Machine-learning estimates, not calculations

According to surrogate r2SCAN+rVV10, P-3m1 MgBe2N2(0001) on Fm-3m TbN(100) has a work of separation of 1.1 J/m².
At the surrogate r2SCAN+rVV10 level, TeO2(110) [P4_12_12] covered by KNdTe2(0001) [R-3m] shows a work of separation of 1 J/m².
At the surrogate r2SCAN+rVV10 level, RuAl(100) [Pm-3m] covered by Hf3AlN(021) [Cmcm] shows a work of separation of 6.3 J/m².
According to surrogate r2SCAN+rVV10, NdPdBi(110) [F-43m] covered by K2SnCl6(100) [Fm-3m] has a work of separation of 0.8 J/m².
At the surrogate r2SCAN+rVV10 level, P21/c MoO2(10-1) on P-62m Pd2Si(0001) shows a work of separation of 1.5 J/m².
According to surrogate r2SCAN+rVV10, B6P(10-11) [R-3m] covered by Te(10-10) [P3_121] has a work of separation of 1.6 J/m².
According to surrogate r2SCAN+rVV10, P4/mmm CuAu(001) on P4/mbm V3B2(201) has a work of separation of 4.1 J/m².
At the surrogate r2SCAN+rVV10 level, NbRh3(110) [Pm-3m] covered by MgAu(110) [Pm-3m] shows a work of separation of 3.1 J/m².
According to surrogate r2SCAN+rVV10, InS(100) [Pnnm] covered by NdOCl(001) [P4/nmm] has a work of separation of 0.3 J/m².
According to surrogate r2SCAN+rVV10, TbZn(100) [Pm-3m] covered by Sm(0001) [P6_3/mmc] has a work of separation of 2.4 J/m².
At the surrogate r2SCAN+rVV10 level, ScRh3(111) [Pm-3m] covered by PtSn2(111) [Fm-3m] shows a work of separation of 2.7 J/m².
At the surrogate r2SCAN+rVV10 level, BeTe(110) [F-43m] covered by Ti2InN(0001) [P6_3/mmc] (remark: this method failed a lab check: work of separation) shows a work of separation of 2.2 J/m².
At the surrogate r2SCAN+rVV10 level, Au(111) [Fm-3m] covered by RhTe(10-11) [P6_3/mmc] shows a work of separation of 1.8 J/m².
At the surrogate r2SCAN+rVV10 level, TaNi3(100) [Pmmn] covered by ZrH2(101) [I4/mmm] shows a work of separation of 3.2 J/m².
According to surrogate r2SCAN+rVV10, MoSi2(001) [I4/mmm] covered by TiRe(100) [Pm-3m] has a work of separation of 6.5 J/m².
At the surrogate r2SCAN+rVV10 level, BaSb2O6(10-11) [P-31m] covered by NiSb2(010) [Pnnm] (remark: this method failed a lab check: work of separation) shows a work of separation of 0.7 J/m².